Task: estimate the ML-DFT-r2SCAN result for Mg3In5Ga3 (P-62m).
Answer: bare intraband plasma frequency ħω_p 6.9 eV